Surrogate-model predictions

According to estimated r²SCAN+rVV10, a K(110)/rock salt-structured KCl(110) stack (remark: this method failed a lab check: a work of adhesion's change between two substrates) has an interfacial work of separation of 0.32 J m⁻².
According to estimated r²SCAN+rVV10, a film of V₆Si₅(110) on NbIr(101) has an interfacial work of separation of 4.37 J m⁻².
According to estimated r²SCAN+rVV10, a film of YZn(100) on Pt(100) has an interfacial work of separation of 5.24 J m⁻².
At the estimated r²SCAN+rVV10 level, a film of Pd₄Se(100) on Zr₃Te(110) shows an interfacial work of separation of 5.31 J m⁻².
At the estimated r²SCAN+rVV10 level, a film of YPt₂(110) on KLaO₂(101̄4) (remark: this method failed a lab check: work of separation) shows an interfacial work of separation of 1.19 J m⁻².
According to estimated r²SCAN+rVV10, a film of cubic GeTe(111) on BaSnF₆(112̄0) has an interfacial work of separation of 0.29 J m⁻².
According to estimated r²SCAN+rVV10, a film of NdPt₂(110) on AuZn(110) has an interfacial work of separation of 2.8 J m⁻².
According to estimated r²SCAN+rVV10, a film of TiSi₂(010) (Fddd) on TlAgTe(001) (remark: this method failed a lab check: work of separation) has an interfacial work of separation of 1.43 J m⁻².
At the estimated r²SCAN+rVV10 level, a film of hexagonal BN(0001) on AlP(111)B shows an interfacial work of separation of 0.27 J m⁻².
According to estimated r²SCAN+rVV10, a film of Cu₃Al(100) on triclinic HfZrO₄(101) [baddeleyite (-101)] (remark: this method failed a lab check: work of separation) has an interfacial work of separation of 1.39 J m⁻².
At the estimated r²SCAN+rVV10 level, Pnma ScAlO3(100) on R-3c AlF3(10-14) shows an interfacial work of separation of 2.87 J m⁻².
At the estimated r²SCAN+rVV10 level, a film of Ta₅B₆(111) on SnF₄(001) (remark: this method failed a lab check: work of separation) shows an interfacial work of separation of 1.85 J m⁻².
According to estimated r²SCAN+rVV10, a film of V₆Si₅(011) on GdGaO₃(001) (remark: this method failed a lab check: work of separation) has an interfacial work of separation of 1.79 J m⁻².
According to estimated r²SCAN+rVV10, R-3m LiPb(10-11) on Fm-3m Ir(111) has an interfacial work of separation of 2.82 J m⁻².
At the estimated r²SCAN+rVV10 level, a film of V(110) on CuAl(101̄) shows an interfacial work of separation of 3.61 J m⁻².
At the estimated r²SCAN+rVV10 level, a film of Cr₃C₂(100) on Al(100) shows an interfacial work of separation of 3.95 J m⁻².
According to estimated r²SCAN+rVV10, a CuZn(110)/aluminium diboride-structured YB₂(101̄1) stack (remark: this method has passed no lab check, and failed one on pairs that react) has an interfacial work of separation of 2.59 J m⁻².
At the estimated r²SCAN+rVV10 level, a film of NbP(001) on MoSi₂(110) shows an interfacial work of separation of 4.63 J m⁻².
At the estimated r²SCAN+rVV10 level, a film of CuAl(001) on ScSb(100) shows an interfacial work of separation of 1.98 J m⁻².
At the estimated r²SCAN+rVV10 level, a film of Pt₃Si(111̄) on NaF(100) (remark: this method failed a lab check: work of separation) shows an interfacial work of separation of 0.46 J m⁻².
At the estimated r²SCAN+rVV10 level, a film of In(110) on SnSe₂(0001) (remark: this method failed a lab check: work of separation) shows an interfacial work of separation of 1.18 J m⁻².
According to estimated r²SCAN+rVV10, a film of ZnGa₂O₄(100) on RbH(100) has an interfacial work of separation of 1.41 J m⁻².
According to estimated r²SCAN+rVV10, a film of ScSb(100) on MoP(101̄1) has an interfacial work of separation of 2.49 J m⁻².
According to estimated r²SCAN+rVV10, a film of TaN(112̄0) (P6̄m2) on VH₂(110) has an interfacial work of separation of 3.16 J m⁻².